Sc4BaPo3Te7 (I-4m2, #119)
functional: ML-r2SCAN
room-temperature resistivity: 43.1 μΩ·cm

RbK3In2I6 (R-3m), Rb and In on each other's sites, charge: 0
functional: ML-r²SCAN+rVV10
site-exchange energy for two neighboring atoms: -0.11 eV